Rough figures, taken from calculations and perturbed at random

According to approximate hybrid DFT (HSE06), the calcium–fluorine complex (Ca_Hf–Fᵢ) in m-hafnium oxide (remark: Ca_Hf–F_i(-1) can rearrange into a lower defect; the host may rearrange around Ca_Hf–F_i(-1); Ca_Hf–F_i can rearrange into a lower defect) has a (1-/3-) transition level above the valence band of 1.88 eV.
At the approximate hybrid DFT (HSE06) level, the indium–nitrogen complex (In_Sn–N_O) in rutile tin dioxide (remark: N_O(+4) may not be converged; the host may rearrange around N_O(+4)) shows an E_bind (positive means attraction) for (In_Sn–N_O) (q = +3) formed from In_Sn (q = -1) + N_O (q = +4) of 2.62 eV.
According to approximate hybrid DFT (HSE06), Al on Zn's site next to Sn on Zn's site in wurtzite ZnO (P63mc) has a (3+/1+) transition level above the valence band of 1.55 eV.
At the approximate DFT (r2SCAN) level, Snᵢ diffusion in hexagonal SiC (silicon carbide) (P6₃mc, hexagonal) (4H, 2+ charge state) shows a migration energy in the (0 0 1) plane of 3.68 eV.
At the approximate DFT (r2SCAN) level, Niᵢ diffusion in hexagonal WSe₂ (tungsten diselenide) (P6₃/mmc, hexagonal) (bulk 2H, neutral charge state) shows a migration energy in the (0 0 1) plane of 0.48 eV.
At the approximate hybrid DFT (HSE06) level, the antimony–selenium complex (Sb_Si–Se_Si) in diamond cubic silicon shows an E_bind (positive means attraction) for neutral defects of 1.6 eV.
At the approximate hybrid DFT (HSE06) level, B on Si's site next to interstitial K in alpha-quartz SiO2 (P3221) shows an E_bind (positive means attraction) for (B_Si–Kᵢ) (q = 0) formed from B_Si (q = -1) + Kᵢ (q = +1) of 1.01 eV.
At the approximate hybrid DFT (HSE06) level, Al on Zr's site next to La on Hf's site in HfZrO4 (Pc) (an ordered alloy) (remark: the host may rearrange around Al_Zr–La_Hf(0)) shows a (0/2-) transition level above the valence band of 2.24 eV.